Working with Co₂P₂ScTe? Remember its ML-estimated band gap is 0.11 eV.

The reference value for the ML-estimated band gap of Cd₃.₈₈Zn₀.₁₂GeS₆Co₀.₀₀₅ is 2.28 electronvolts.